Estimates, from a fitted model

Columns: ML-estimated atomic volume [Å³]; ML-estimated formation enthalpy [eV/at.]; ML-estimated characteristic Debye temperature [kelvins]
Ag3VK is 22.7, 0.10, 182
InZnLi2F7 (Imma) is 11.61, -2.87, 376
MnNaI3O9 is 14.97, -0.85, 253
Ga3Mg5 is 19.94, -0.17, 314
CeNiS3 is 18.91, -1.45, 319
SrH2CClO3 is 12.45, -1.81, 341
La2Cs2AsH5O9 is 14.72, -2.08, 268
K3I20Te13 is 40.5, -0.36, 112